Machine-learning estimates, not calculations

Within ML-predicted r²SCAN+rVV10, an α-Ti3AlC2 (0001)/hexagonal CaIn2P2 (0001) stack (remark: this method failed a lab check: work of separation) is found to have a separation work of 2.82 J m⁻².